Predictions of a model fitted to DFT for known or invented materials (not calculations)

With ML-DFT (r2SCAN), we obtain for Fe2 In1 Y1 (P63/mmc, No. 194) (remark: without LO-TO splitting) a top optical phonon of 244 cm⁻¹.
Calculations on Ca2 Cs1 La1 O4 (P2/m, No. 10) with ML-r2SCAN+rVV10 (remark: without LO-TO splitting) yield a top optical phonon of 495 cm⁻¹.